A fitted model's guesses for materials that may not exist.

Within ML-r²SCAN+rVV10 with HSE06 band edges, Rh(001) on BiOCl(001) (matlockite structure) is found to have an n-type barrier height of 0.06 eV.